Approximate values: calculated results with some random noise added.

When the LaInO3–Sr0.5Pb0.5HfO3 heterointerface grown on Sr0.5Pb0.5HfO3(001) (remark: this method failed a lab check: barrier for electrons) is treated with approximate dielectric-dependent hybrid + spin-orbit coupling, the conduction band step from LaInO3 to Sr0.5Pb0.5HfO3 is -0.4 eV.
The predicted conduction band step from Ge to In0.3125Ga0.6875P for the Ge–In0.3125Ga0.6875P heterointerface grown on Ge(110) (remark: this method failed a lab check: barrier for electrons), using approximate HSE06 + spin-orbit coupling, is 0.5 eV.
The conduction band step from Si0.9375Ge0.0625 to Si0.71875Ge0.28125 for the Si0.9375Ge0.0625–Si0.71875Ge0.28125 heterointerface grown on Si0.71875Ge0.28125(001), according to approximate HSE06 + spin-orbit coupling, is 0.3 eV.
Based on approximate HSE06 + spin-orbit coupling, the conduction band step from In0.8125Ga0.1875As to InAs0.4375P0.5625 for In0.8125Ga0.1875As/InAs0.4375P0.5625 on In0.9375Al0.0625P(001) is estimated at about 0.4 eV.
For β-Al0.75In0.5Ga0.75O3/β-Al0.75In0.25GaO3 on β-Ga2O3(−201), the conduction band step from β-Al0.75In0.5Ga0.75O3 to β-Al0.75In0.25GaO3 expected from approximate dielectric-dependent hybrid + spin-orbit coupling is 0.24 eV.
